Zr<sub>7</sub>Ni<sub>2</sub> in P6<sub>3</sub>/mmc, #194
functional: ML-DFT (r2SCAN)
remark: without LO-TO splitting
highest phonon wavenumber at q = 0 (without LO–TO splitting): 218 cm^-1

K<sub>3</sub>GdSi<sub>2</sub>O<sub>7</sub> in P6<sub>3</sub>/mcm, #193
functional: ML-DFT (r2SCAN)
remark: without LO-TO splitting
highest phonon wavenumber at q = 0 (without LO–TO splitting): 1078 cm^-1

RhNbTe<sub>3</sub> in P2<sub>1</sub>/m, #11
functional: ML-r2SCAN+rVV10
remark: without LO-TO splitting
highest phonon wavenumber at q = 0 (without LO–TO splitting): 238 cm^-1

Rb<sub>2</sub>SnH<sub>4</sub> in P4<sub>2</sub>/mnm, #136
functional: ML-DFT (r2SCAN)
remark: without LO-TO splitting
highest phonon wavenumber at q = 0 (without LO–TO splitting): 1718 cm^-1

La<sub>2</sub>Pr<sub>2</sub>N<sub>2</sub>O<sub>3</sub> in Pm, #6
functional: ML-DFT (r2SCAN)
remark: without LO-TO splitting
highest phonon wavenumber at q = 0 (without LO–TO splitting): 548 cm^-1

Na<sub>2</sub>ZnSi<sub>2</sub>O<sub>6</sub> in Fdd2, #43
functional: ML-DFT (r2SCAN)
remark: without LO-TO splitting
highest phonon wavenumber at q = 0 (without LO–TO splitting): 1057 cm^-1

Ba<sub>5</sub>SrMg<sub>2</sub>Si<sub>4</sub>O<sub>16</sub> in C2/m, #12
functional: ML-DFT (r2SCAN)
remark: without LO-TO splitting
highest phonon wavenumber at q = 0 (without LO–TO splitting): 986 cm^-1

Ti3CrCuSi2S10 in Fd-3m
functional: ML-DFT (r2SCAN)
remark: without LO-TO splitting
highest phonon wavenumber at q = 0 (without LO–TO splitting): 471 cm^-1

SnV<sub>2</sub>Br<sub>6</sub> in P312, #149
functional: ML-r2SCAN+rVV10
remark: without LO-TO splitting
highest phonon wavenumber at q = 0 (without LO–TO splitting): 230 cm^-1

Ni<sub>6</sub>CrO<sub>8</sub> in Cmmm, #65
functional: ML-r2SCAN+U
remark: without LO-TO splitting
highest phonon wavenumber at q = 0 (without LO–TO splitting): 598 cm^-1

Ba3MgMoYO9 in P3m1
functional: ML-DFT (r2SCAN)
remark: without LO-TO splitting
highest phonon wavenumber at q = 0 (without LO–TO splitting): 799 cm^-1

CaNiC<sub>2</sub>O<sub>6</sub> in C2/c, #15
functional: ML-r2SCAN+U
remark: without LO-TO splitting
highest phonon wavenumber at q = 0 (without LO–TO splitting): 1494 cm^-1